Estimated by a model fitted to DFT

| crystal | method | remark | W_sep [J m⁻²] |
|---|---|---|---|
| hexagonal ZrTe (10-11) grown on orthorhombic Ca2Al2O5 (010) | ML-predicted r2SCAN+rVV10 | this method failed a lab check: work of separation | 1.62 |
| tetragonal Zr3Te (100) grown on tetragonal PrOCl (001) | ML-predicted r2SCAN+rVV10 | this method failed a lab check: work of separation | 0.77 |
| tetragonal NbP (001) grown on tetragonal AgYTe2 (001) | ML-predicted r2SCAN+rVV10 | this method failed a lab check: work of separation | 1.79 |
| Cr (110)/ZnTiO3 (10−14) interface | ML-predicted r2SCAN+rVV10 | this method failed a lab check: a work of adhesion's change between two substrates | 2.25 |